Predictions of a model fitted to DFT for known or invented materials

Within an ML model of the study of adsorption in HSE06+D4 (starting from r²SCAN+rVV10's structures), the intermetallic OsIr$_3$ (10-14) surface (No. 194) is found to have an O* adsorption energy ΔE$_{ads}$ (hybrid DFT, HSE06+D4) of 0.06 eV.

Within ML-RPBE, a (100) slab of yttrium ruthenium oxide (Y$_2$Ru$_2$O$_7$) (No. 227) is found to have a RPBE-calculated chlorine adsorption energy ΔE_Cl* of -1.49 eV.

the intermetallic TiCo$_2$Al (110) surface (No. 225) was studied in ML-r2SCAN, where its DFT-r2SCAN adsorption energy of atomic hydrogen equals -1.01 eV.

Within ML-r2SCAN, the intermetallic HfAu$_2$ (10-11) surface (No. 180) is found to have a DFT-r2SCAN adsorption energy of atomic fluorine of -2.26 eV.

The (111) surface of Nb9AlGe3Au3Se16 (Fmm2) was studied in ML-BEEF-vdW, on RPBE's structures, where its H adsorption energy (BEEF-vdW) equals -0.29 eV.

Within ML-r2SCAN, a (111) slab of scandium hafnium oxide (Sc$_2$Hf$_2$O$_7$) (No. 227) is found to have a DFT-r2SCAN adsorption energy of atomic hydrogen of -0.12 eV.

the C$_{10}$H$_6$Br$_2$O (101) surface (No. 2) was studied in an ML model of the study of adsorption in HSE06+D4 (starting from r²SCAN's structures), where its energy of adsorption of OH from the D4-corrected HSE06 hybrid functional equals 1.43 eV.

the Zr$_5$SiC$_2$N$_5$ (010) surface (No. 71) was studied in ML-r2SCAN, where its DFT-r2SCAN adsorption energy of atomic nitrogen equals -0.26 eV.

A (312) slab of scandium niobium nitride (ScNbN$_2$) (No. 123) was studied in ML-RPBE, where its RPBE-calculated nitrogen adsorption energy ΔE_N* equals 0.45 eV.

the Tb$_2$SeS (101) surface (No. 141) was studied in ML-r2SCAN, where its *OOH adsorption energy ΔE from r2SCAN equals 1.56 eV.

Within an ML model of the study of adsorption in HSE06 (starting from r²SCAN's structures), the IrSnCuMgSbO$_8$ (010) surface (No. 19) is found to have an energy of adsorption of OH from the Heyd–Scuseria–Ernzerhof (HSE06) functional of 0.52 eV.

The (105) surface of Rh2HfB (I4/mmm) was studied in ML-RPBE, where its RPBE-calculated hydrogen adsorption energy ΔE_H* equals -0.53 eV.

the Ca$_{12}$Si$_3$O$_{20}$H$_4$ (116) surface (No. 112) was studied in an ML model of the study of adsorption in HSE06+D4 (starting from r²SCAN's structures), where its H* adsorption energy ΔE$_{ads}$ (hybrid DFT, HSE06+D4) equals -0.15 eV.

Within ML-r2SCAN, a (111) slab of vanadium iron cobalt antimonide (V$_3$FeCo$_3$Sb) (No. 225) is found to have a *CO adsorption energy ΔE from r2SCAN of -2.58 eV.

Within ML-RPBE, the Zn$_4$CuBa$_4$Cs$_2$Ge$_5$Si$_{24}$ (100) surface (No. 82) is found to have a RPBE-calculated carbon adsorption energy ΔE_C* of 2.69 eV.

The (321) surface of La3Tl (Pm-3n) was studied in an ML model of the study of adsorption in HSE06+D4 (starting from r²SCAN's structures), where its H* adsorption energy ΔE$_{ads}$ (hybrid DFT, HSE06+D4) equals -1.06 eV.

Within an ML model of the study of adsorption in HSE06+D4 (starting from r²SCAN's structures), the (100) surface of LaPS3 (P21/c) is found to have a H* adsorption energy ΔE$_{ads}$ (hybrid DFT, HSE06+D4) of 1.18 eV.

Within an ML model of the study of adsorption in HSE06+D4 (starting from r²SCAN's structures), the (112) surface of TiPt2Cu (I4/mmm) is found to have an energy of adsorption of CO from the D4-corrected HSE06 hybrid functional of -1.57 eV.

The (0001) surface of Nb4LaHf2 (P63/mmc) was studied in ML-r2SCAN, where its DFT-r2SCAN adsorption energy of atomic oxygen equals -3.13 eV.

A (001) slab of nickel platinum germanide (Ni$_3$PtGe$_4$) (No. 123) was studied in an ML model of the study of adsorption in HSE06 (starting from r²SCAN's structures), where its adsorption energy E$_{ads}$ of H at the HSE06 level equals -0.10 eV.

Within ML-r2SCAN, the (01-11) surface of Mn2O (P-3m1) is found to have a *CO adsorption energy ΔE from r2SCAN of -1.18 eV.

the Fe$_3$Sr$_2$O$_3$Se$_2$ (100) surface (No. 55) was studied in ML-RPBE, where its RPBE-calculated oxygen adsorption energy ΔE_O* equals 0.21 eV.

Within an ML model of the study of adsorption in HSE06 (starting from r²SCAN's structures), the intermetallic Sc$_3$Mg$_2$ (100) surface (No. 129) is found to have an adsorption energy E$_{ads}$ of O at the HSE06 level of -3.61 eV.

Within ML-BEEF-vdW, on RPBE's structures, the Pt$_3$Ge$_2$Si$_2$ (100) surface (No. 12) is found to have a H adsorption energy (BEEF-vdW) of -0.18 eV.

A (100) slab of potassium aluminum arsenide (KAlAs) (No. 198) was studied in ML-r2SCAN, where its *CO adsorption energy ΔE from r2SCAN equals -0.67 eV.

Within ML-RPBE, the intermetallic PdNi$_4$Pb (100) surface (No. 216) is found to have a RPBE-calculated hydrogen adsorption energy ΔE_H* of -0.38 eV.

The (11-21) surface of Sr3Au5 (P-62m) was studied in ML-RPBE, where its RPBE-calculated nitrogen adsorption energy ΔE_N* equals 1.44 eV.

Within ML-RPBE, the intermetallic ZnAg$_4$Ti (001) surface (No. 123) is found to have a RPBE-calculated adsorption energy E$_{ads}$ for COOH of -0.01 eV.

Within ML-RPBE, a (51-2) slab of silver bismuth sulfide (Ag$_3$BiS$_4$) (No. 12) is found to have a RPBE-calculated nitrogen adsorption energy ΔE_N* of 1.70 eV.

A (001) slab of manganese mercury silicide (Mn$_5$Hg$_2$Si) (No. 139) was studied in ML-RPBE, where its RPBE-calculated oxygen adsorption energy ΔE_O* equals -0.84 eV.

Within ML-r2SCAN, a (010) slab of iridium tungsten oxide (Ir$_2$W$_3$O$_{12}$) (No. 35) is found to have a DFT-r2SCAN adsorption energy of atomic oxygen of 0.22 eV.

Within an ML model of the study of adsorption in HSE06 (starting from r²SCAN's structures), a (001) slab of calcium arsenide (Ca$_6$As$_5$) (No. 139) is found to have an adsorption energy E$_{ads}$ of H at the HSE06 level of -0.27 eV.